Values estimated by a neural network for real and hypothetical materials (not first-principles results):

According to ML-r2SCAN+rVV10, Ce(111) deposited on quartz-structured GeO₂(0001) (remark: this method failed a lab check) has an interfacial cleavage energy of 2.64 J/m2.
At the ML-r2SCAN+rVV10 level, Ru(0001) deposited on Ti-terminated Ti₂AlN(0001) (remark: this method failed a lab check) shows an interfacial cleavage energy of 6.09 J/m2.
According to ML-r2SCAN+rVV10, In(101) on Si-ended RuSi(111) (caesium chloride structure) (remark: this method failed a lab check) has an interfacial cleavage energy of 1.82 J/m2.
According to ML-r2SCAN+rVV10, Al(001) deposited on Co-terminated CoSi(111) (remark: this method failed a lab check) has an interfacial cleavage energy of 2.87 J/m2.
According to ML-r2SCAN+rVV10, Au(111) deposited on Ti-terminated Ti₂SnC(0001) (remark: this method failed a lab check) has an interfacial cleavage energy of 4.35 J/m2.
According to ML-r2SCAN+rVV10, Pd(001) on NiSi2(111) (fluorite structure) (remark: this method failed a lab check) has an interfacial cleavage energy of 4.15 J/m2.
According to ML-r2SCAN+rVV10, Ir(001) deposited on HfC(110) (remark: this method failed a lab check) has an interfacial cleavage energy of 5.45 J/m2.
At the ML-r2SCAN+rVV10 level, Sb(0001) deposited on LiTaO₃(11−20) (remark: this method failed a lab check) shows an interfacial cleavage energy of 0.35 J/m2.
At the ML-r2SCAN+rVV10 level, Cr(110) on NaTaO3(001) (orthorhombic perovskite structure) (remark: this method failed a lab check) shows an interfacial cleavage energy of 1.94 J/m2.
At the ML-r2SCAN+rVV10 level, CuPd(110) deposited on ZrSi₂(111) (remark: this method failed a lab check) shows an interfacial cleavage energy of 3.38 J/m2.
According to ML-r2SCAN+rVV10, Al₃Sc(111) deposited on S-terminated Ti₂SC(0001) (remark: this method failed a lab check) has an interfacial cleavage energy of 1.92 J/m2.
At the ML-r2SCAN+rVV10 level, Ru(0001) deposited on ScPO₄(100) (remark: this method failed a lab check) shows an interfacial cleavage energy of 0.92 J/m2.
At the ML-r2SCAN+rVV10 level, AgMg(110) on SiO2(110) (rutile structure) (remark: this method failed a lab check) shows an interfacial cleavage energy of 1.26 J/m2.
According to ML-r2SCAN+rVV10, W(110) deposited on HfC(110) (remark: this method failed a lab check) has an interfacial cleavage energy of 5.17 J/m2.
At the ML-r2SCAN+rVV10 level, Ni(001) deposited on TiSi-terminated Ti₅Si₃(10−11) (remark: this method failed a lab check) shows an interfacial cleavage energy of 4.41 J/m2.
At the ML-r2SCAN+rVV10 level, K(110) deposited on β-gallia-structured Ga₂O₃(100) (remark: this method failed a lab check) shows an interfacial cleavage energy of 0.60 J/m2.
At the ML-r2SCAN+rVV10 level, Cu(001) deposited on TiN(110) (remark: this method failed a lab check) shows an interfacial cleavage energy of 2.79 J/m2.
At the ML-r2SCAN+rVV10 level, Ni(111) deposited on B-terminated VB₂(0001) (remark: this method failed a lab check) shows an interfacial cleavage energy of 4.63 J/m2.
According to ML-r2SCAN+rVV10, Al(111) on HfN(110) (rock salt structure) (remark: this method failed a lab check) has an interfacial cleavage energy of 2.90 J/m2.
At the ML-r2SCAN+rVV10 level, NiAl(110) deposited on LiTaO₃(10−10) (remark: this method failed a lab check) shows an interfacial cleavage energy of 1.04 J/m2.
At the ML-r2SCAN+rVV10 level, Au(001) deposited on Y₂Si₂O₇(110) (remark: this method failed a lab check) shows an interfacial cleavage energy of 0.77 J/m2.
At the ML-r2SCAN+rVV10 level, Os(0001) on NaF(001) (rock salt structure) (remark: this method failed a lab check) shows an interfacial cleavage energy of 0.42 J/m2.
According to ML-r2SCAN+rVV10, W(110) on GaPO4(01−12) (berlinite structure) (remark: this method failed a lab check) has an interfacial cleavage energy of 1.83 J/m2.
According to ML-r2SCAN+rVV10, Ag(001) deposited on rutile-structured GeO₂(101) (remark: this method failed a lab check) has an interfacial cleavage energy of 1.17 J/m2.